Approximate values from a learned model for known or invented materials (not calculations).

With ML-r2SCAN, we obtain for rhombohedral Tm$_3$S$_2$ [No. 166] an α$_s$ (opaque sample) of 46 %.
Calculations on Ca2YAl9V2Pd [P-3m1] with ML-r2SCAN yield an α$_s$ (opaque sample) of 44 %.
Calculations on tetragonal CrMn$_2$CoN [No. 123] with ML-r2SCAN yield an α$_s$ (opaque sample) of 49 %.
Calculations on hexagonal YAu$_4$Zn$_6$ [No. 187] with ML-r2SCAN yield an α$_s$ (opaque sample) of 24 %.
Calculations on CaCuZn11 [C2/m] with ML-r2SCAN yield an α$_s$ (opaque sample) of 24 %.
Calculations on hexagonal CaThNi$_2$As$_2$ [No. 194] with ML-r2SCAN yield an α$_s$ (opaque sample) of 53 %.
With ML-r2SCAN, we obtain for orthorhombic Sc$_5$Pt$_6$In [No. 71] an α$_s$ (opaque sample) of 35 %.
Calculations on AgPd2Sn [Pnma] with ML-r2SCAN yield an α$_s$ (opaque sample) of 35 %.
Calculations on tetragonal Nb$_5$AlRu$_4$ [No. 123] with ML-r2SCAN yield an α$_s$ (opaque sample) of 38 %.
With ML-r2SCAN, we obtain for tetragonal TiHg$_2$Cd [No. 123] an α$_s$ (opaque sample) of 44 %.
With ML-r2SCAN, we obtain for RuIn2 [Fm-3m] an α$_s$ (opaque sample) of 42 %.
With ML-r2SCAN, we obtain for rhombohedral Ca$_2$In$_{12}$Ag$_5$ [No. 166] an α$_s$ (opaque sample) of 21 %.